amorphous Pb50Te30W20 oxide / ML-r2SCAN+rVV10 (remark: a learned potential made the glass) / density 7.20 g/cm³
CrO₃ (No. 161) / ML-DFT-r2SCAN / electron effective mass 5.3 electron masses
BaPdSe₂ (No. 63), (010) facet / ML-DFT-r2SCAN / surface energy 0.40 J/m²
copper gallium diselenide (110) (I-42d) covered by KAgO(101) (I4/mmm) / ML-r2SCAN+rVV10 with HSE06 band edges / valence offset (film less substrate) -0.26 eV